Rough figures, taken from calculations and perturbed at random

approximate HSE06 run on SiC in P63mc, Mo interstitial [0], 4H (remark: The lowest form's or the saddle's largest moves, in the smaller cell and then in HSE06, add up to over 0.8 Å, so HSE06's value is less sure; If the spin changes on the way, to 2 unpaired electrons, the barrier in r2SCAN could be as low as 3.34 eV) finished: activation energy for migration (within the (0 0 1) plane) = 3.73 eV
approximate r2SCAN run on BN in P63/mmc, interstitial In in the +1 charge state, hexagonal finished: diffusion barrier (within the (0 0 1) plane) = 0.34 eV
approximate r2SCAN run on rutile GeO2, Al(Ge) diffusing via V(Ge) with charge -5 (remark: The guest and the vacancy have formal charges of one sign, so they may repel, and be kept together only by the definition) finished: migration barrier (along [1 -1 0]) = 3.21 eV
approximate r2SCAN run on InGaZnO4, B interstitial, q = +3, ordered crystalline finished: hopping barrier for long-range diffusion (along [0 1 0]) = 1.51 eV
approximate HSE06 run on garnet Y3Al5O12, Ge in interstitial configuration, q = +4 (remark: r2SCAN's barrier changed by -0.59 eV from the smaller supercell to the larger, so it may not be converged in the cell's size; In r2SCAN a form with the displaced host atom further from the guest, or the host further rearranged, lies up to 0.6 eV below the lowest compact form) finished: long-range migration barrier (in all three dimensions) = 1.31 eV
approximate HSE06 run on AlN in P63mc, mobile interstitial Na, q = +1, wurtzite (remark: r2SCAN's barrier changed by +0.40 eV from the smaller supercell to the larger, so it may not be converged in the cell's size) finished: diffusion barrier (within the (0 0 1) plane) = 1.1 eV
approximate r2SCAN run on SiGe in F-43m, Pt_int^0, ordered zinc-blende finished: migration barrier (in all three dimensions) = 0.64 eV
approximate r2SCAN run on zinc-blende AlAs, Br on interstitial sites with charge +1 finished: activation energy for migration (in all three dimensions) = 1.16 eV
approximate HSE06 run on LaAlO3 in R-3c, interstitial arsenic diffusion, rhombohedral, charge -1 (remark: r2SCAN's barrier changed by -0.35 eV from the smaller supercell to the larger, so it may not be converged in the cell's size) finished: migration barrier (in all three dimensions) = 1.43 eV
approximate r2SCAN run on wurtzite GaN, +3 state of the interstitial Mo atom, unpaired electrons: 3 (remark: If the spin changes on the way, to 1 unpaired electrons, the barrier in r2SCAN could be as low as 1.70 eV; If the spin changes on the way, to 1 unpaired electrons, the barrier in HSE06 could be as low as 1.93 eV) finished: rate-limiting migration barrier (within the (0 0 1) plane) = 1.57 eV
approximate r2SCAN run on W, Ru substituting W and migrating via a W vacancy, bcc finished: migration barrier (in all three dimensions) = 1.69 eV
approximate HSE06 run on θ-Al2O3, O-site F with an adjacent O vacancy [+1] (remark: At the highest saddle the closed shell isn't the lowest electronic state) finished: hopping barrier for long-range diffusion (along [0 1 0]) = 3.88 eV